All results below come from a machine-learned surrogate that estimates what the named method would give; none is a calculation or measurement. Some random noise has been added.

System: an interface holding 13.4 F atoms per square nanometre between Nb(110) and TiN(001) (remark: this method has passed no lab check, and failed one on pairs that react); functional: surrogate r²SCAN+rVV10; impurity-modified work of separation: 0.8 J/m^2.
For reference, the surrogate r²SCAN+rVV10 relaxed film-substrate work of separation for the Re(0001)/MoSi2(001) stack with Mg at an areal density of 9.1 nm^-2 between the layers (remark: this method has passed no lab check, and failed one on pairs that react) is about 2.8 J/m^2.
With exchange and correlation described by surrogate r²SCAN+rVV10, the film-substrate work of separation (including relaxation, with the impurity remaining on the surface where it is more stable) for Pd(001) on RuO2(110) with H at 11.2 atoms per nm² between them (remark: this method has passed no lab check, and failed one on pairs that react) is 1.35 J/m^2.
The surrogate r²SCAN+rVV10 result for the separation energy per unit area (after relaxation, impurity kept on the side that minimizes the energy) of the Ru(0001)/PbO(001) junction incorporating Zr at an areal density of 8.4 nm^-2 (remark: this method failed a lab check: a work of adhesion's change between two substrates) is 1.7 J/m^2.
As for the K(110)/LaAlO3(11-20) junction incorporating 9.9 atoms/nm² of F (remark: not checked against measurements), the work of separation after relaxation with surrogate r²SCAN comes out at 0.5 J/m^2.
For reference, the surrogate r²SCAN relaxed work of adhesion for a layer of TiN(001) on a substrate of TaSi2(10-11) with 7.2 atoms of B per square nanometre sandwiched between them (remark: not checked against measurements) is about 1.16 J/m^2.
According to surrogate r²SCAN, the relaxed adhesion energy (work per area to split the interface, minimized over which surface keeps the impurity) for Au(111) deposited over an amount of Mn equivalent to 3/4 ML on ReO3(110) (remark: not checked against measurements) equals 1.70 J/m^2.
Note that the surrogate r²SCAN relaxed interfacial work of separation for Au(001) on VC(001) with 3.2 atoms/nm² of N where the two meet (remark: not checked against measurements) is 0.6 J/m^2.
We consider Ta2C(01-12) covered first with B at an areal density of 8.8 nm^-2 and then with NiAl(110) (remark: this method has passed no lab check, and failed one on pairs that react), for which the surrogate r²SCAN+rVV10 work of separation after relaxation is 4.1 J/m^2.
We consider the Nb(110)/LiYF4(101) interface after the addition of 1.00 ML of Mg (remark: this method failed a lab check: a work of adhesion's change between two substrates), for which the surrogate r²SCAN+rVV10 relaxed work of separation is 0.9 J/m^2.
Note that the surrogate r²SCAN+rVV10 interfacial work of separation (both surfaces relaxed, impurity retained by the one that binds it more strongly) for Pd(111) on polar orthorhombic hafnia-type HfO2(210) with an amount of O equivalent to 3/4 ML between them (remark: this method failed a lab check: a work of adhesion's change between two substrates) is about 0.92 J/m^2.
The surrogate r²SCAN+rVV10 functional places the separation energy per unit area (after relaxation, impurity kept on the side that minimizes the energy) for the Sn(100)/MoO2(-101) stack with 0.83 ML of H between the layers (remark: this method has passed no lab check, and failed one on pairs that react) at 0.6 J/m^2.
The short answer is that the surrogate r²SCAN+rVV10 relaxed separation work for a layer of Rh(111) on a substrate of corundum-type Al2O3(0001) with 2/3 ML of H sandwiched between them (remark: this method failed a lab check: a work of adhesion's change between two substrates) is about 0.94 J/m^2.
